The following values are all machine-learning estimates of the named functional's results, rather than calculations or measurements. Some random noise has been added.

For reference, the ML-HSE06 binding energy (positive if they attract) (between neutral defects) for the Na_i-N_i associate in hexagonal La2O3 is 3.5 eV.
The entry for the Fe(110)/α-MoB-structured MoB(112) interface after the addition of 0.40 ML of C (remark: this method has passed no lab check, and failed one on pairs that react) records the ML-r2SCAN+rVV10 separation energy per unit area (after relaxation, impurity kept on the side that minimizes the energy) as about 3.4 J m-2.
We consider Ba(110)/anti-CdI2-structured Ta2C(01-11) with H impurities at 2.9e14 cm⁻² between film and substrate (remark: not checked against measurements), for which the ML-r²SCAN relaxed work of separation (cost per unit area of detaching the film, with the impurity on the more favourable face) is 1.3 J m-2.
Evaluating the Eb (positive if bound) for neutral defects for Se on Si's site next to interstitial Hf in diamond cubic Si (Fd-3m) with ML-HSE06 gives about 0.87 eV.
The ML-HSE06 data give the pairing energy (neutral pair from neutral constituents, isolated defects minus complex) for the (F_O + Se_O) complex in ZnO as -0.2 eV.
This section concerns Si on O's site next to interstitial Al in Cu2O (Pn-3m), whose association energy (neutral defects, energy cost of separating the pair) in ML-HSE06 is about 1.6 eV.
For the binding energy (positive if they attract) (between neutral defects) for P on O's site next to interstitial N in monoclinic ZrO2 (P21/c), the ML-HSE06 value is 1.3 eV.
This section concerns an overlayer of Rh(111) on TiO2(101) (rutile type) with 3.0 atoms/nm² of Mg at the buried interface (remark: this method failed a lab check: a work of adhesion's change between two substrates), whose relaxed work of adhesion in ML-r2SCAN+rVV10 is 1.42 J m-2.
Next is Ca on Ti's site next to Ru on Ti's site in anatase TiO2 (I41/amd), where ML-HSE06 puts the association energy for neutral pair from neutral constituents (isolated defects minus complex) at 0.76 eV.
The short answer is that the ML-HSE06 Eb for neutral pair from neutral constituents (energy released on pairing) for the Au_i-C_N associate in alpha-GaN is 1.68 eV.
Here the defect-defect binding energy for an extra Na atom on the monolayer immediately neighbouring the H adatom in 1L-MoSe2 (remark: all defects neutral) is given by ML-HSE06 as 1.0 eV.
As for an interface between Sn0.6Zn0.4O1.6 and Si(001) containing one Ag atom in an interstitial position (remark: an idealized interface; a learned potential made the glass), the dopant segregation energy (best interface site relative to the semiconductor interior, negative if the interface is preferred) with ML-r²SCAN comes out at -1.4 eV.
In the case of the Ag(111)/fluorite-structured NiSi2(111) interface with Mg at a dose of 4.0e14 cm^-2 (remark: this method has passed no lab check, and failed one on pairs that react), the relaxed separation work from ML-r2SCAN+rVV10 is 1.5 J m-2.
The entry for the Tl(0001)/molybdenum disilicide-structured MoSi2(001) interface after the addition of 2.9 atoms/nm² of H (remark: this method has passed no lab check, and failed one on pairs that react) records the ML-r2SCAN+rVV10 work of separation (relaxed separated slabs minus the joined interface, per unit area, with the impurity on its preferred side) as 1.3 J m-2.
The value we adopt for the ML-r²SCAN dopant segregation energy of the Dy2O3/SiGe(001) heterointerface hosting the W interstitial (remark: an idealized interface; a learned potential made the glass) is -3.22 eV.
For the binding energy of the complex (energy released on pairing) for neutral pair from neutral constituents for the (Ca_Si–H_i) defect complex in zinc blende Si0.5Ge0.5 (chemically ordered alloy), the ML-HSE06 value is 2.15 eV.
